ML estimates for known or invented materials (not simulated directly).

ML-r2SCAN meta-GGA run on TaCuSn2 (No. 123) finished: plasma energy ħω_p = 4.31 eV